Estimated by a model fitted to DFT

rhombohedral Bi2Se3 (0001) grown on tetragonal NiF2 (110) was studied in surrogate r2SCAN+rVV10, where its work of separation equals 0.24 J/m².
body-centered tetragonal In (001) grown on orthorhombic Ag3Sn (001) was studied in surrogate r2SCAN+rVV10, where its work of separation equals 1.2 J/m².
Within surrogate r2SCAN+rVV10, CsCl-type PrHg (110) grown on cubic RhSi (110) is found to have a work of separation of 2.53 J/m².
trigonal Ti2O (10-10) grown on hexagonal Cd (10-11) was studied in surrogate r2SCAN+rVV10, where its work of separation equals 2.99 J/m².
Within surrogate r2SCAN+rVV10, P-3m1 MgAl2C2(0001) on I-42d SiO2(101) is found to have a work of separation of 1.38 J/m².
cubic CoSi (100) grown on cubic ZnSe (110) was studied in surrogate r2SCAN+rVV10 (remark: this method failed a lab check: work of separation), where its work of separation equals 0.93 J/m².
rock-salt LuN (100) grown on cubic CuBr (110) was studied in surrogate r2SCAN+rVV10, where its work of separation equals 0.94 J/m².
Within surrogate r2SCAN+rVV10, hexagonal Ru2B3 (10-12) grown on hexagonal Hf (10-10) is found to have a work of separation of 5.38 J/m².
P63/mmc Hf(0001) on R3m CsGeI3(11-20) was studied in surrogate r2SCAN+rVV10 (remark: this method failed a lab check: work of separation), where its work of separation equals 1.82 J/m².
Within surrogate r2SCAN+rVV10, rhombohedral PdCoO2 (0001) grown on cubic SnTe (111) (remark: this method failed a lab check: work of separation) is found to have a work of separation of 2.76 J/m².
hexagonal Dy (0001) grown on tetragonal Ni3P (110) was studied in surrogate r2SCAN+rVV10, where its work of separation equals 3.46 J/m².
rhombohedral MoB2 (10-14) grown on hexagonal Ti5Si3 (10-10) was studied in surrogate r2SCAN+rVV10, where its work of separation equals 4.03 J/m².